These calculated values have been blurred a little, so none is exact

With approximate HSE06, we obtain for beryllium on the gallium site paired with substitutional silicon on the gallium sublattice in zinc-blende GaAs a reaction energy gain for Be_Ga(-1) + Si_Ga(+1) → Be_Ga–Si_Ga(0) of 0.42 eV.
Calculations on a nearest-neighbor pair of an O atom at an interstitial site and As in place of one Ge atom in diamond-cubic Ge with approximate HSE06 yield a binding energy (positive if they attract) (As_Ge(+1) + O_i(0) → As_Ge–O_i(+1)) of -0.02 eV.
Calculations on substitutional nitrogen on the carbon sublattice paired with a P_C substitution in 4H-SiC with approximate HSE06 yield a binding energy with pair and constituents neutral of 0.82 eV.
With approximate HSE06, we obtain for the Te_As-V_In pair in CuAu-I ordered InGaAs2 in P-4m2 (an ordered alloy) (remark: v_In can rearrange into a lower defect) a stabilization energy of the pair in Te_As(+1) + v_In(-1) → Te_As–v_In(0) of 0.99 eV.
With approximate HSE06, we obtain for Be on In's site next to a vacancy of P in zinc-blende InP a binding energy with the Fermi level at the valence band's top of 1.31 eV.
Calculations on the 1NN complex of one Mg atom in place of a host Hf atom with substitutional Ti on the Hf site in HfO2 in Pca21 with approximate HSE06 (remark: the host may rearrange around Mg_Hf–Ti_Hf(+1); a lower state of Mg_Hf–Ti_Hf(+1) may be missing; the host may rearrange around Mg_Hf(+1)) yield a binding energy for Mg_Hf(+1) + Ti_Hf(0) → Mg_Hf–Ti_Hf(+1) of 0.86 eV.
Calculations on a complex of carbon substituting for silicon and hafnium in place of one silicon atom in β-Si3N4 in P63/m with approximate HSE06 yield a neutral complex dissociation energy of 1.1 eV.
With approximate HSE06, we obtain for Sn on the In site paired with substitutional Zn on the Ga sublattice in InGaZnO4 in P2/m (an ordered alloy) a complex binding energy for total charge 0 of 0.1 eV.
Calculations on an extra, interstitial F atom beside Fe at a Ga site in wurtzite GaN with approximate HSE06 (remark: Fe_Ga–F_i can rearrange into a lower defect; F_i can rearrange into a lower defect) yield a binding energy of the neutral pair of 0.62 eV.
Calculations on Mg on Al's site next to a vacancy of O in sapphire (Al2O3) with approximate HSE06 yield a E_B (neutral) of 4.04 eV.
With approximate HSE06, we obtain for a nearest-neighbor pair of sulfur in place of one oxygen atom and a Cl_O substitution in β-Ga2O3 (remark: Cl_O–S_O(+5) may not be converged; S_O(+4) may not be converged; the host may rearrange around S_O(+4)) a pair binding energy at total charge +5 of -0.66 eV.
With approximate HSE06, we obtain for the V_O-V_O pair in rock-salt MgO a stabilization energy of the pair in v_O(+1) + v_O(+1) → v_O–v_O(+2) of -0.05 eV.